Surrogate-model predictions

- Ir<sub>2</sub>Si(100) [Pnma]/Cu<sub>2</sub>HgSiS<sub>4</sub>(010) [Pmn2<sub>1</sub>] stack: ML-r2SCAN+rVV10 (remark: this method failed a lab check: work of separation) work of separation per unit area 1.8 J m-2
- TbZn(100) [Pm-3m]/Li(100) [Im-3m] stack: ML-r2SCAN+rVV10 work of separation per unit area 1.7 J m-2
- P63/m Si3N4(0001) on P-3m1 BaMg2P2(0001): ML-r2SCAN+rVV10 work of separation per unit area 2.7 J m-2
- PtAl(111) [P2<sub>1</sub>3]/GaS(0001) [P6<sub>3</sub>/mmc] stack: ML-r2SCAN+rVV10 (remark: this method failed a lab check: work of separation) work of separation per unit area 0.9 J m-2
- TaN(11-20) [P-6m2]/Co<sub>2</sub>MnGa(110) [Fm-3m] stack: ML-r2SCAN+rVV10 work of separation per unit area 3.7 J m-2
- Ti<sub>2</sub>Se(110) [Pnnm]/V<sub>2</sub>O<sub>5</sub>(001) [P2<sub>1</sub>/m] stack: ML-r2SCAN+rVV10 (remark: this method failed a lab check: work of separation) work of separation per unit area 4.1 J m-2
- HfTe<sub>2</sub>(0001) [P-3m1]/Cu<sub>2</sub>HgSiSe<sub>4</sub>(010) [Pmn2<sub>1</sub>] stack: ML-r2SCAN+rVV10 (remark: this method failed a lab check: work of separation) work of separation per unit area 0.3 J m-2
- Immm Nb3B4(001) on F-43m BN(110): ML-r2SCAN+rVV10 (remark: this method failed a lab check: work of separation) work of separation per unit area 2.5 J m-2
- Pm-3m TiTc(110) on Pm-3m PdCu3(110): ML-r2SCAN+rVV10 work of separation per unit area 3.9 J m-2
- SrGa<sub>4</sub>(112) [I4/mmm]/IrO<sub>2</sub>(110) [P4<sub>2</sub>/mnm] stack: ML-r2SCAN+rVV10 work of separation per unit area 3 J m-2
- Fm-3m Co2MnSi(110) on F-43m BeTe(110): ML-r2SCAN+rVV10 (remark: this method failed a lab check: work of separation) work of separation per unit area 1.7 J m-2
- P-421c Pd4Se(110) on R-3m Sr3V2O8(01-12): ML-r2SCAN+rVV10 (remark: this method failed a lab check: work of separation) work of separation per unit area 1.2 J m-2